tetragonal TaO2 (100)/tetragonal BaTiO3 (100)
functional: ML-r2SCAN+rVV10
remark: this method failed a lab check
work per unit area to separate the interface into two free surfaces: 1.59 J/m²

InK2S2Cl (space group P-43m)
functional: ML-r²SCAN
shear modulus μ: 8.3 GPa

Zr2Pt3Pd2 (space group C2/m)
functional: ML-r²SCAN
ħω_p: 3.79 eV

Si0.4375Ge0.5625–Si0.125Ge0.875 heterointerface, strained to Ge (110)
functional: ML-HSE06 with spin–orbit coupling
remark: this method failed a lab check
CBO (Si0.125Ge0.875 relative to Si0.4375Ge0.5625): 0.09 eV

largely disordered AlZr deposited on a-HfSiO4
functional: ML-r²SCAN
remark: a learned potential made the glass
unrelaxed interfacial separation energy per unit area: 2.25 J/m²

glassy Sr–Si–Mg–O–N (21.3 at.% Sr, 18.1 at.% Si, 5.9 at.% Mg, 37.2 at.% O and 17.5 at.% N)
functional: ML-r²SCAN
remark: a learned potential made the glass
energy of formation (E_form): -2.44 eV/atom

Pd3Sn contact to 3C-SiC (001)
functional: ML-r²SCAN
interfacial energy γ: 1.13 J/m²

AuAl2 contact to Ge (001)
functional: ML-r2SCAN with HSE06 band edges
remark: this method failed a lab check
n-type Schottky barrier height: 0.67 eV

rhombohedral NiBr2 (0001) with an orthorhombic PtSi (100) overlayer
functional: ML-r2SCAN+rVV10 with HSE06 band edges
remark: this method failed a lab check
n-type Schottky barrier height: 1.17 eV

pyrochlore Sn2Lu2O7
functional: ML-r²SCAN
remark: without LO-TO splitting
maximum zone-center phonon frequency (no LO-TO splitting): 772 1/cm

NbTi3N3 (space group I-43m), (110) surface plane
functional: ML-r²SCAN
F adsorption energy (r2SCAN): -2.89 eV

Sb2SiS6 (space group Cm)
functional: ML-r2SCAN+rVV10
electron band mass: 0.77 m_0